Compound  Symmetry  Case  Method  Remark  Ionization energy [eV]
beryllium silicon nitride (110)  I-42d  from the bulk band edges  ML-HSE06  -  7.70
Y2NiCoO6 (3-1-21)  R-3  from the bulk band edges  ML-r2SCAN  -  5.70
PtSe (001)  P42/mmc  from the bulk band edges  ML-r2SCAN  -  5.71
beryllium molybdate (001)  C2/m  from the bulk band edges  ML-r2SCAN+U  -  8.11
Ca2MgAl2Si3O12 (001)  P-1  from the bulk band edges  ML-HSE06  -  8.03
Sr4Ta2O9  P63/m  (0001) surface, from the bulk band edges  ML-HSE06  -  4.50
BeAl4P4Se  R3m  (11-20) surface, from the bulk band edges  ML-HSE06  -  6.09
BaCa2V2O8  R-3  (01-15) surface, from the bulk band edges  ML-r2SCAN  -  7.38
Ag5(AsO4)Te (101)  P4/nmm  from the bulk band edges  ML-HSE06  -  5.81
La2MnGaO6 (10-2)  P21/c  from the bulk band edges  ML-HSE06  -  5.27
lithium aluminum disulfide (110)  I-42d  from the bulk band edges  ML-r2SCAN  -  6.88
Sr2CaBi2  P-3m1  (0001) surface, from the bulk band edges  ML-r2SCAN+rVV10  -  2.65
TlGa2N3 (100)  Cmc21  from the bulk band edges  ML-HSE06  -  5.96
CsTb2CuS4  Cmcm  (130) surface, from the bulk band edges  ML-r2SCAN  4f levels left out  4.13
Ba3GeS5 (100)  P41  from the bulk band edges  ML-HSE06  -  4.97
Mg2SiS4 (011)  Pnma  from the bulk band edges  ML-HSE06  -  7.10
MgZn2BeO4  I-42m  (001) surface, from the bulk band edges  ML-HSE06  -  6.36
Ti3GeO8 (010)  Immm  from the bulk band edges  ML-r2SCAN  -  7.76
Mg3WO6  Ia-3  (111) surface, from the bulk band edges  ML-r2SCAN  -  7.31
Ag2SiSeS2  Cmc21  (110) surface, from the bulk band edges  ML-r2SCAN  -  5.80
Ba3PbRu2O9 (10-11)  P63/mmc  from the bulk band edges  ML-r2SCAN  -  3.50
NaAsO2NH  R-3  (10-17) surface, from the bulk band edges  ML-HSE06  -  7.43
RaO  Fm-3m  (110) surface, from the bulk band edges  ML-HSE06  -  3.55
ordered Hg0.5Zn0.5Se (110)  Pmc21  from the bulk band edges  ML-HSE06  -  5.89